Crystal; Symmetry; Case; Method; Remark; Transition level ε(-1/0) measured from the VBM [eV]
monoclinic GeNbO3F; P21/c; S at the F position; ML-r2SCAN+rVV10 with HSE06 band edges; further charges may be stable; 1.45
orthorhombic barium scandium selenide (BaSc2Se4); Cmcm; F at the Se position; ML-HSE06 hybrid DFT; further charges may be stable; 1.81
trigonal cesium platinum carbide (Cs2PtC2); P-3m1; Cs vacancy defect; ML-r2SCAN with HSE06 band edges; further charges may be stable; 0.22
monoclinic Ge(SO3)2; P21/c; Pt at the Ge position; ML-HSE06 hybrid DFT; further charges may be stable; 2.87
cubic gallium indium nitride (Ga3InN4); P-43m; Ga vacancy defect; ML-r2SCAN with HSE06 band edges; further charges may be stable; 1.43
orthorhombic Au2O(SeO3)2; Pba2; C at the O position; ML-DD-RSH-CAM; further charges may be stable; 2.79
tetragonal PdS (palladium sulfide); P42/m; P at the S position; ML-r2SCAN with HSE06 band edges; further charges may be stable; 0.62
La14ZrSn14O51; Pmc21; Eu on La's site; ML-r2SCAN with HSE06 band edges; further charges may be stable; 3.35
monoclinic tin sulfide (Sn3S4); P21/c; H at the S position; ML-HSE06 hybrid DFT; further charges may be stable; 0.80
cubic Ge3N4 (germanium nitride); Fd-3m; Al at the Ge position; ML-r2SCAN with HSE06 band edges; further charges may be stable; 0.36
monoclinic Ag2HgSiTe3S; Cm; Ga at the Si position; ML-r2SCAN+rVV10 with HSE06 band edges; further charges may be stable; 0.02
tetragonal Ga2SbAs; P-4m2; interstitial As; ML-r2SCAN+rVV10 with HSE06 band edges; further charges may be stable; 0.34
tetragonal MgSiP2 (magnesium silicon phosphide); I-42d; C at the P position; ML-HSE06 hybrid DFT; further charges may be stable; 0.33
hexagonal Bi(BF4)3; P63/m; Sn at the Bi position; ML-r2SCAN with HSE06 band edges; further charges may be stable; 3.89
rhombohedral ZnInGaO4 (indium gallium zinc oxide); R3m; I at the O position; ML-DD-RSH-CAM; further charges may be stable; 4.85
tetragonal magnesium beryllium sulfide (MgBeS2); I-42d; Fe at the Mg position; ML-HSE06 hybrid DFT; further charges may be stable; 3.60